| Formula | Symmetry | Case | Functional | Remark | Result |
|---|---|---|---|---|---|
| Zr2Si/β-Ga2O3 (001) | - | - | ML-r2SCAN with HSE06 band edges | this method failed a lab check | n-type barrier height -0.1 eV |
| PrSn2 | Cmmm, #65 | (151)-oriented surface | ML-r2SCAN meta-GGA | - | WF 3.6 eV |